Surrogate-model predictions

With ML-predicted r2SCAN+rVV10, we obtain for RuO₂(101)/GdSb(100) a separation work of 2.5 J/m^2. With ML-predicted r2SCAN+rVV10, we obtain for La(111) on C-ended Ti3AlC(001) (antiperovskite structure) (remark: this method has passed no lab check, and failed one on pairs that react) an ideal work of separation (W_sep) of 2.3 J/m^2.